ML estimates for known or invented materials (not simulated directly):

| Compound | Theory | Remark | ΔEv (first layer relative to the second layer) [eV] |
|---|---|---|---|
| PbSnO₃/Ba₀.₅Pb₀.₅SnO₃ heterojunction (substrate: KTaO₃(001)) | an ML model of a dielectric-dependent hybrid with spin–orbit coupling | this method failed a lab check | 0.37 |